Estimated by a model fitted to DFT

ML-HSE06 hybrid DFT predicts that the Fe_i-Y_Hf associate in polar orthorhombic hafnia (space group Pca21) (remark: shallow levels aren't counted) has a trap depth E_c − E_t (3+/2+) of 4.92 eV.